hafnium oxide (111) (baddeleyite type)/CuAu(101) interface
functional: ML-r2SCAN+rVV10 with HSE06 band edges
n-type SBH: 2.04 eV

valentinite-type antimony trioxide (100)/CuZn(110) interface
functional: ML-r2SCAN+rVV10 with HSE06 band edges
n-type SBH: 1.25 eV

fluorite-type ceria(111)/rhodium(111) interface
functional: ML-r2SCAN+rVV10 with HSE06 band edges
n-type SBH: 0.90 eV

berlinite-type aluminum phosphate (10−12)/platinum(111) interface
functional: ML-r2SCAN+rVV10 with HSE06 band edges
n-type SBH: 3.72 eV

indium oxide (11−20) (corundum type)/aluminum(111) interface
functional: ML-r2SCAN+rVV10 with HSE06 band edges
n-type SBH: -0.73 eV

Mg-terminated cubic perovskite-type potassium magnesium fluoride (001)/nickel(111) interface
functional: ML-r2SCAN+rVV10 with HSE06 band edges
n-type SBH: 4.71 eV

fluorite-type lead fluoride (111)/hafnium(0001) interface
functional: ML-r2SCAN+rVV10 with HSE06 band edges
n-type SBH: 2.04 eV

TiO2-terminated cubic perovskite-type barium titanate (001)/lanthanum(111) interface
functional: ML-r2SCAN+rVV10 with HSE06 band edges
n-type SBH: -0.15 eV

Zn(0001) on KBr(110) (rock salt structure)
functional: ML-r2SCAN+rVV10 with HSE06 band edges
n-type SBH: 2.50 eV

Hf-terminated orthorhombic perovskite-type strontium hafnate (010)/antimony(0001) interface
functional: ML-r2SCAN+rVV10 with HSE06 band edges
n-type SBH: 3.36 eV

fluorite-type cadmium fluoride (111)/palladium(001) interface
functional: ML-r2SCAN+rVV10 with HSE06 band edges
n-type SBH: 0.91 eV

thortveitite-type yttrium disilicate (110)/vanadium(110) interface
functional: ML-r2SCAN+rVV10 with HSE06 band edges
n-type SBH: 1.69 eV

K(110) on GaPO4(01−12) (berlinite structure)
functional: ML-r2SCAN+rVV10 with HSE06 band edges
n-type SBH: 1.63 eV

Hf-terminated orthorhombic perovskite-type strontium hafnate (010)/chromium(110) interface
functional: ML-r2SCAN+rVV10 with HSE06 band edges
n-type SBH: 1.89 eV

zircon-type yttrium phosphate (100)/nickel monoaluminide (110) interface
functional: ML-r2SCAN+rVV10 with HSE06 band edges
n-type SBH: 3.42 eV

calcite-type calcium carbonate (10−14)/sodium(110) interface
functional: ML-r2SCAN+rVV10 with HSE06 band edges
n-type SBH: 1.92 eV

Pd(111) on CdF2(111) (fluorite structure)
functional: ML-r2SCAN+rVV10 with HSE06 band edges
n-type SBH: 1.06 eV

Fe(110) on Ta2O5(111) (B-type pentoxide structure)
functional: ML-r2SCAN+rVV10 with HSE06 band edges
n-type SBH: 0.91 eV

fluorite-type barium fluoride (110)/nickel monoaluminide (110) interface
functional: ML-r2SCAN+rVV10 with HSE06 band edges
n-type SBH: 2.90 eV

orthorhombic perovskite-type calcium stannate (001)/indium(101) interface
functional: ML-r2SCAN+rVV10 with HSE06 band edges
n-type SBH: 0.63 eV

ilmenite-type magnesium titanate (10−14)/strontium(111) interface
functional: ML-r2SCAN+rVV10 with HSE06 band edges
n-type SBH: 0.59 eV

zircon-type scandium phosphate (100)/lead(111) interface
functional: ML-r2SCAN+rVV10 with HSE06 band edges
n-type SBH: 1.73 eV

Ti-terminated orthorhombic perovskite-type calcium titanate (010)/tin(100) interface
functional: ML-r2SCAN+rVV10 with HSE06 band edges
n-type SBH: 0.35 eV

rock salt-type sodium chloride (110)/indium(101) interface
functional: ML-r2SCAN+rVV10 with HSE06 band edges
n-type SBH: 2.55 eV